Surrogate-model predictions for real and hypothetical materials:

With ML-DFT (r2SCAN), we obtain for ScRu3Si2 (space group P6/mmm) a ΔH_f of -0.59 eV atom⁻¹.
With ML-r2SCAN+rVV10, we obtain for monolayer HfS2 supported on ZrTe2 an unrelaxed work of separation W_sep of 0.23 J/m².
Calculations on TiIr5 (space group P4/mmm) with ML-DFT (r2SCAN) yield an electron-phonon resistivity at 300 K of 16.2 μΩ-cm.
Calculations on the neutral O vacancy in Al3PtO6 (space group P-1) (at the O-rich extreme) with ML-DFT (r2SCAN) yield an energy of formation of 3.35 eV.